# A fitted model's guesses for known or invented materials (not first-principles results)

formula  space group  case  functional  remark  result
NaKBeI$_4$  P-4  -  ML-r2SCAN+rVV10  -  cohesive energy with spin-orbit coupling 2.67 eV/atom
RbK4AuAs2  P63/mmc  -  ML-r2SCAN+rVV10  -  hole density of states mass 8.3 m_e
Si2N2Te  Cmc21  -  ML-r2SCAN  -  magnetic moment 0.000 μB/atom
YSc2TeO2  P-1  -  ML-r2SCAN+rVV10  -  plasmonic quality −ε1/ε2 at 633 nm 0.00
Tl$_2$PdCl$_6$  Fm-3m  -  ML-r2SCAN+rVV10  -  magnetic moment 0.000 μB/atom
La$_3$IrAg$_2$Sn$_3$  P-62m  -  ML-r2SCAN  -  reflectance (650 nm) 50.1 %
In$_3$O$_5$  P2/c  -  ML-r2SCAN+U+rVV10  -  density 6.93 g/cm³
Rb$_3$TmV$_2$O$_8$  P-3m1  -  ML-r2SCAN+rVV10  -  volume 16.8 Å³/atom
YCo$_2$Pd  P4/nmm  -  ML-r2SCAN  -  bulk over shear modulus 3.08
CdY$_2$Si$_3$O$_{10}$  P2$_1$/m  neutral O vacancy, O-rich  ML-r2SCAN  -  change of net moment 0.00 μB
LaMg$_2$Sn  Cmcm  -  ML-PBEsol  -  magnetic moment 0.000 μB/atom
KMg$_3$Mn$_2$CuPd$_9$  Pm  -  ML-r2SCAN  -  daylight through a 10 nm film 26.9 %
Na$_8$Mg$_4$Zr$_3$TiSe$_{16}$  P2$_1$/m  -  ML-r2SCAN + spin-orbit coupling  -  conduction spin splitting coefficient α 0.0000 eV Å
V$_2$Ta$_3$Rh$_4$  P-3m1  -  ML-r2SCAN  -  volume 15.1 Å³/atom
Sm2Co(SO4)2(TeO3)2  P1  -  ML-HSE06  4f levels left out  predicted least direct gap 4.65 eV
MgZnGe2As4  I-4  -  ML-r2SCAN  -  largest longitudinal g 5 mV m/N
Cs$_2$EuICl$_3$  I4mm  -  ML-r2SCAN+rVV10  -  predicted band gap with spin-orbit coupling 0.85 eV
C6H8FAuN2  C2/c  -  ML-r2SCAN+rVV10  -  mean sound speed 1.55 km/s
BaZr$_4$In$_5$  P4/mmm  -  ML-r2SCAN  -  sunlight absorbed by an opaque piece 44.5 %
C10Na12Br4CuN2  C2/c  -  ML-r2SCAN+rVV10 shifted to the HSE06 gap  -  birefringence at 589 nm 0.245
Mn$_4$Au$_2$CAs  P1  -  ML-r2SCAN  -  formation energy with spin-orbit coupling -0.14 eV/atom
Ba2O3  P21/c  -  ML-r2SCAN shifted to the HSE06 gap  -  efficiency of an ideal solar cell 0.5 μm thick by direct absorption 0.0 %
a-Si$_{0.95}$Zr$_{0.05}$O$_{1.8}$N$_{0.14}$  -  -  ML-r2SCAN+rVV10  a learned potential made the glass  mean coordination of the cations 4.03
Ca$_2$CuO$_2$F$_2$  I4/mmm  -  ML-r2SCAN shifted to the HSE06 gap  -  refractive index at 589 nm 2.06